# Output of a DFT surrogate (not first-principles results)

We ran ML-r2SCAN+rVV10 on SnN2Se2 (space group P212121) and found that its average electron effective mass is 0.64 m_0.
When Sc₃AlAs₄ (space group P4̄3m) is calculated with ML-HSEsol, the static k value is 10.7.